Compound & Space group & Method & Predicted band gap [eV] \\
\hline
tetragonal intermetallic Sc$_5$IrGa$_4$ & P4/mmm, No. 123 & ML-r2SCAN meta-GGA & 0.0 \\